Estimates, from a fitted model

Columns: ML-estimated elastic constant c11 [GPa]; ML-estimated incompressibility [GPa]; ML-estimated melting temperature [kelvins]
Cd₂Ge, 90 59 710
F₁₂Fe₂Se, 36.6 20 450
ScCo₄P₁₂ (Im3̄), 302 150 1500
Rb3YBr6, 27.5 13 1000
Ni0.94Cr0.06 (Fm-3m), 258 200 1600
TiB₀.₅Au₁.₅, 251 180 1600
lithium disulfide (Fm3̄m), 60 32 920
BaLa₃LiMnSe₈, 89 54 1500
CrCdO₂, 203 130 1900
Zn₀.₇₄Ni₀.₀₁₄₄Fe₀.₁₆₅₆Mg₀.₀₈Al₁.₉₉O₄, 289 210 2000
ZrCdBe4, 246 120 1700
Nb₀.₂₄Mo₀.₇₆, 424 240 2600
Mg₃Co₂₉Si₄B₁₀, 327 210 1600
Na₂Ta₂Fe₂O₉, 188 120 1600
TiSO, 193 90 1600
Mn₀.₁In₂.₉O₄, 232 170 1900
Ge₂SiTi₅, 272 130 2200
TlPdF₃, 85 57 880
Pt0.77Rh0.23 (Fm-3m), 337 260 1900
Pm₂Se₃, 117 76 2000
Fe₀.₉₄Cd₀.₀₆Se₁.₉, 200 110 1300
Fe6.2Pd1.8 (P4/mmm), 182 140 1600
TmMn, 98 61 1400
AlAsS4, 39.4 19 930